Output of a DFT surrogate for materials that may not exist.

ML-r2SCAN run on amorphous Te41Se37Sn13Al9 (remark: a learned potential made the glass) finished: static dielectric constant = 23
ML-r2SCAN run on amorphous Al0.47Zr0.23Hf0.2La0.1O1.01N0.47 (remark: a learned potential made the glass) finished: static dielectric constant = 18
ML-r2SCAN run on amorphous Hf94Ge6 oxide (remark: a learned potential made the glass) finished: static dielectric constant = 18
ML-r2SCAN run on amorphous Zn0.76Ga0.21In0.03O1.12 (remark: a learned potential made the glass) finished: static dielectric constant = 12
ML-r2SCAN run on amorphous As41Te33Bi26 (remark: a learned potential made the glass) finished: static dielectric constant = 32
ML-r2SCAN run on amorphous Y2O3-doped MgO (9.3 mol% Y2O3) (remark: a learned potential made the glass) finished: static dielectric constant = 12
ML-r2SCAN run on amorphous Se39As38Ge23 (remark: a learned potential made the glass) finished: static dielectric constant = 12
ML-r2SCAN run on amorphous Sr71Al29 oxynitride with 39% N (remark: a learned potential made the glass) finished: static dielectric constant = 15